Estimates for ideal, clean interfaces

When cubic Yb(111) deposited on W(100) [Im-3m] is calculated with ML-r2SCAN+rVV10, the work of separation is 2.6 J/m².